| Compound | Space group | Functional | Predicted energy gap [eV] |
|---|---|---|---|
| In11Sb3O24 | P1, #1 | ML-HSEsol | 2.55 |
| MgPd2P | Fm-3m, #225 | ML-HSE06 | 0.00 |
| LiSiAsSe | Fmm2 | ML-HSE06 | 2.08 |
| C13H6F4I2N2S | P-1, #2 | ML-HSE06 | 3.18 |
| VPd3Cu | C2/m | ML-HSE06 | 0.00 |
| P4O6S | P21/c, #14 | ML-G0W0 with spin-orbit coupling | 6.19 |
| CsIr2B2 | P4/mmm | ML-HSE06 | 0.00 |
| Na24Cr7MoO28 | P1, #1 | ML-HSE06 | 2.34 |
| C5H13N3O5 | P21 | ML-HSE06 | 5.72 |
| Cs2As2N | Fmmm | ML-DD-RSH-CAM with spin-orbit coupling | 1.74 |
| Mn2ZnBi3SeO12 | P-4, #81 | ML-HSE06 | 2.15 |
| Cu3Ge5P6 | I-43m | ML-HSE06 | 1.16 |
| Ra2YTaO6 | Fm-3m, #225 | ML-PBE0 | 5.82 |
| AgSrAsS3 | Cc, #9 | ML-HSE06 | 2.64 |
| CsAgPdCl6 | P312 | ML-HSE06 | 1.93 |
| Ni(HSeO3)2·4H2O | C2/c, #15 | ML-HSE06 | 5.81 |
| Na3GaRh2Se6 | R32 | ML-HSE06 | 1.64 |
| Tl3VO6 | C2/c, #15 | ML-HSE06 | 1.96 |
| LaBiO2Se | Amm2, #38 | ML-HSE06 | 2.53 |
| Ce3ZrO8 | P4/mmm | ML-HSE06 | 3.30 |
| Na2Y4CoNiSe10 | Pmm2, #25 | ML-HSE06 | 0.10 |
| Ba2CdWO6 | Fm-3m, #225 | ML-HSE06 | 4.66 |
| BaMg2Sb2 | P-3m1, #164 | ML-HSE06 with spin-orbit coupling | 1.11 |
| UPuO4 | R-3m, #166 | ML-HSE06 | 1.41 |
| Li25Ce12CN23 | P1, #1 | ML-HSE06 | 2.13 |
| Si2TeSe | P21/m, #11 | ML-evGW0 | 0.39 |
| CsY(CO3)2 | C2/c, #15 | ML-HSE06 | 6.11 |
| HgTe3 | C2, #5 | ML-HSE06 | 0.73 |
| Na3Y4AgSe4S4 | C2/m, #12 | ML-HSE06 with spin-orbit coupling | 2.44 |
| Zr2SeY2 | C2/m, #12 | ML-HSE06 | 0.00 |
| EuBiV5O14(SbO4) | C2, #5 | ML-HSE06 | 2.92 |
| CaLaAl3O7 | Cmm2, #35 | ML-HSE06 | 6.05 |